Estimated by a model fitted to DFT

{"formula": "wurtzite BeO", "case": "tungsten hopping between interstitial positions, 1+ charge state", "xc": "ML-estimated HSE", "migration barrier [eV]": 1.73}
{"formula": "wurtzite ZnO", "sg": "P63mc, No. 186", "case": "complex formed by zinc on the oxygen site and a tantalum substitutional on zinc (Zn(O)–Ta(Zn))", "xc": "surrogate HSE", "binding energy (EF at midgap, isolated defects minus complex) [eV]": -0.39}
{"formula": "m-HfO2", "case": "complex formed by sodium at an interstitial site and a barium substitutional on hafnium (Na(i)–Ba(Hf))", "xc": "ML-HSE", "binding energy (Fermi level at the host's own trapped hole's level, isolated defects minus complex) [eV]": -0.24}
{"formula": "hexagonal GaN", "case": "complex formed by sodium at an interstitial site and a silicon substitutional on gallium (Na(i)–Si(Ga))", "xc": "ML-predicted HSE", "binding energy (neutral defects, isolated defects minus complex) [eV]": -0.49}